Source of all values: a machine-learned model estimating the named method's output, not calculations or measurements. Some random noise has been added.

We report the ML-HSE06 capture energy (drop in energy on adding one neutral interstitial to the neutral cluster) for the defect in germanium made by adding Cr at an interstitial site to the vacancy-centred As3V cluster as 2.83 eV.
The ML-HSE06 result for the neutral complex binding energy of a pair of adjacent defects in Ge comprising a single vanadium interstitial and one S atom in an interstitial position is 1.6 eV.
Based on ML-r2SCAN, the relaxed film-substrate work of separation for Ag(111) deposited over 3.9e14 atoms/cm² of N on N-ended ε-Fe2N-type Ta2N(11-21) (remark: not checked against measurements) is estimated at about 0.9 J/m2.
The defect-pair binding energy (all species neutral, positive for attraction) for a single Au interstitial directly beside substitutional Na in germanium, according to ML-HSE06, is 2.98 eV.
For S on the Si sublattice at the ScSi/Si(111) interface (remark: an idealized interface), ML-r2SCAN gives the segregation energy as -2.57 eV.
For Ga on a host lattice site at the Tm/SiGe(001) interface (remark: an idealized interface), the segregation energy per atom (most stable interface position minus a position inside the semiconductor) at the ML-r2SCAN level of theory is about -0.75 eV.
Entry for one Te atom in place of a host S atom as a nearest neighbour of the Fe_W substitutional defect in monolayer WS2 (remark: all defects neutral): ML-HSE06 pairwise binding energy = 1.1 eV.
Note on polar orthorhombic HfO2 with one Y atom in place of a host Hf atom sitting right next to one Te atom in place of a host O atom: defect binding energy (pair and separate parts all uncharged, positive means bound) with ML-HSE06 is 1.5 eV.
Going by ML-HSE06, the interstitial-to-cluster binding energy for the Na interstitial attached to a single In2V defect in Si (remark: all defects neutral) should be about 1.5 eV.
Next is C at a site normally held by B directly beside the O interstitial in BN (F-43m), where ML-HSE06 puts the complex binding energy (sum of the two neutral formation energies minus that of the neutral pair) at 4.3 eV.
When the Os(0001)/Pt-ended delafossite-type PtCoO2(0001) junction incorporating Cl impurities at 2.1e14 cm⁻² (remark: this method has passed no lab check, and failed one on pairs that react) is treated with ML-r2SCAN+rVV10, the separation energy per unit area (after relaxation, impurity kept on the side that minimizes the energy) is 3.7 J/m2.
The entry for CuZn(110) bonded to A-type sesquioxide-type La2O3(0001) with 3.2 atoms of Cr per square nanometre in between (remark: not checked against measurements) records the ML-r2SCAN impurity-modified work of separation as about 1.2 J/m2.
